Surrogate-model predictions

compound; symmetry; case; theory; migration barrier [eV]
GaSb; F-43m; Cd hopping via vacancies, zinc-blende, on Ga's site, paired with a vacancy of Ga, charge 0; surrogate HSE06; 1.65